These calculated values have been blurred a little, so none is exact.

For the conduction band offset Ec(AgNbO3) − Ec(BiAl0.5Sc0.5O3) for BiAl0.5Sc0.5O3/AgNbO3 on Ba0.5Pb0.5TiO3(001) (remark: this method failed a lab check: barrier for electrons), the approximate dielectric-dependent hybrid + SOC value is -0.95 eV.
Approximate HSE06 + SOC predicts the conduction band offset Ec(InP0.5625Sb0.4375) − Ec(CdS0.125Se0.875) for CdS0.125Se0.875/InP0.5625Sb0.4375 on GaSb(110) (remark: this method failed a lab check: barrier for electrons) to be about 0.1 eV.
Note that the approximate dielectric-dependent hybrid + SOC conduction band offset Ec(LaScO3) − Ec(Y0.5Bi0.5InO3) for Y0.5Bi0.5InO3/LaScO3 on LaScO3(001) (remark: this method failed a lab check: barrier for electrons) is about 1.4 eV.
Using approximate dielectric-dependent hybrid + SOC, we find that the conduction band offset Ec(Ca0.5Pb0.5Hf0.5Ti0.5O3) − Ec(KNbO3) for the KNbO3/Ca0.5Pb0.5Hf0.5Ti0.5O3 heterojunction on a (001) SrTiO3 substrate (remark: this method failed a lab check: barrier for electrons) is about 1.6 eV.
The approximate HSE06 + SOC conduction band offset Ec(Zn0.375Cd0.625S) − Ec(Hg0.5625Zn0.4375S) for Hg0.5625Zn0.4375S/Zn0.375Cd0.625S on GaAs(001) is 0.58 eV.
Approximate HSE06 + SOC predicts the conduction band offset Ec(InSb) − Ec(In0.75Al0.25As0.125Sb0.875) for the In0.75Al0.25As0.125Sb0.875/InSb heterojunction on a (001) InSb substrate to be -0.20 eV.
Q: What is the approximate dielectric-dependent hybrid + SOC conduction band offset Ec(AgTaO3) − Ec(NaNbO3) for the NaNbO3/AgTaO3 heterojunction on a (001) LaAl0.5Sc0.5O3 substrate (remark: this method failed a lab check: barrier for electrons)? A: 0.26 eV.
This section concerns GaAs0.1875P0.8125/Al0.25Ga0.75P on GaP(110), whose conduction band offset Ec(Al0.25Ga0.75P) − Ec(GaAs0.1875P0.8125) in approximate HSE06 + SOC is -0.3 eV.
The entry for the InxAl1−xP (x = 0.6875)/AlxGa1−xAs (x = 0.0625) heterojunction on a (001) GaAs substrate records the approximate HSE06 + SOC conduction band offset Ec(Al0.0625Ga0.9375As) − Ec(In0.6875Al0.3125P) as about -0.24 eV.
If you need the conduction band offset Ec(In0.4375Al0.5625Sb) − Ec(InP0.4375Sb0.5625) for the InP1−xSbx (x = 0.5625)/InxAl1−xSb (x = 0.4375) heterojunction on a (001) InAs0.5625Sb0.4375 substrate, approximate HSE06 + SOC gives about 0.62 eV.
